Machine-learning estimates, not calculations

A complex of Li occupying one Al site and one H atom in an interstitial position at nearest-neighbour separation in sapphire (Al2O3) was studied in estimated HSE06, where its charge-conserving binding energy for Li_Al(0) + H_i(+1) → Li_Al–H_i(+1) equals 1.12 eV.
A nearest-neighbor pair of a Fe atom at an interstitial site and Sn in place of one Si atom in diamond cubic Si [Fd-3m] was studied in ML-estimated HSE06 (remark: shallow levels aren't counted), where its +1/0 level relative to the VBM equals 0.79 eV.
Within estimated HSE06, K at an interstitial site with C at a site normally held by O as its nearest neighbour in polar orthorhombic HfO2 is found to have a stabilization energy of the pair in C_O(+6) + K_i(+1) → C_O–K_i(+7) of -0.98 eV.
C on Te's site next to F on Te's site in zinc-blende CdTe was studied in surrogate HSE06, where its charge-conserving binding energy for C_Te(0) + F_Te(+1) → C_Te–F_Te(+1) equals 0.42 eV.
Within ML-estimated HSE06, a complex of an In atom occupying a C site and S substituting for C in diamond is found to have an energy gain upon In_C(-1) + S_C(0) → In_C–S_C(-1) of 0.91 eV.
Within ML-predicted HSE06, a single Fe interstitial as a nearest neighbour of Zn occupying one Si site in α-quartz SiO2 is found to have a binding energy of the neutral pair of 5.76 eV.
A Nb atom occupying a Si site paired with Ti on the Si site in 4H-SiC was studied in estimated HSE06 (remark: shallow levels aren't counted), where its transition level above valence band (+1/0) equals 1.74 eV.
A vacancy of Hf next to a vacancy of Hf in Hf0.5Zr0.5O2 in hafnia's polar orthorhombic form, with Hf and Zr in alternate (001) planes was studied in surrogate HSE06 (remark: shallow levels aren't counted), where its energy of the -1/-2 transition above the valence band top equals 1.6 eV.
S(i) carrying total charge 0 in Cu2O (cuprite) was studied in ML-estimated r2SCAN, where its migration barrier equals 0.5 eV.
Within ML-HSE06, interstitial C in charge state +4 in GeO2 (α-quartz) is found to have a migration barrier of 1.2 eV.
The Ca-on-Si substitution immediately neighbouring the Sc_Si substitutional defect in SiGe, ordered as zinc blende (the real alloy is random) was studied in estimated HSE06, where its complex binding energy, Ca_Si(0) + Sc_Si(-1) + h⁺ → Ca_Si–Sc_Si(0) equals 0.25 eV.
The interstitial N atom with charge +1 in In2O3 (bixbyite) was studied in surrogate r2SCAN, where its hopping barrier for long-range diffusion equals 1.68 eV.
A complex of a Zn_Al substitution and an extra, interstitial K atom in wurtzite AlN [P63mc] was studied in surrogate HSE06, where its binding energy (Fermi level at the conduction band's bottom) equals 0.7 eV.
Within ML-predicted r2SCAN, interstitial As atoms in the -1 charge state in rutile TiO2 is found to have a kinetic barrier to long-range diffusion of 0.96 eV.
An In atom occupying a Ga site next to Sr on the Ga site in beta-Ga2O3 [C2/m] was studied in ML-HSE06, where its binding energy (positive if they attract) (In_Ga(0) + Sr_Ga(0) → In_Ga–Sr_Ga(0)) equals 0 eV.
Within ML-HSE06, the nearest-neighbour pair of one Ca atom in place of a host Ga atom and Si occupying one Ga site in InGaZnO4 [P2/m] (an ordered alloy) is found to have a binding energy with pair and constituents neutral of 3.03 eV.
Within surrogate HSE06, the nearest-neighbour configuration of the Cu-on-Ge substitution and the H_i defect in Ge-I is found to have a binding energy (positive if they attract) (between neutral defects) of 1.73 eV.
Within surrogate HSE06, the S vacancy beside Zr substituting for Mo in 2H-MoS2 is found to have a pair binding energy (Zr_Mo(-2) + v_S(0) + 2 h⁺ → Zr_Mo–v_S(0)) of 0.52 eV.
A complex of substitutional Be on the Si sublattice and a V_Si vacancy in beta-Si3N4 was studied in ML-HSE06, where its reaction energy gain for Be_Si(-2) + v_Si(-2) → Be_Si–v_Si(-4) equals -1.3 eV.
A S_O substitution beside a Ga atom occupying a Zr site in monoclinic ZrO2 was studied in estimated HSE06 (remark: shallow levels aren't counted), where its +1/-1 thermodynamic level (from VBM) equals 2.23 eV.
The Mg_O-Fe_i pair in rock-salt MgO was studied in estimated HSE06, where its binding energy for Mg_O(+4) + Fe_i(+2) → Mg_O–Fe_i(+6) equals -1.75 eV.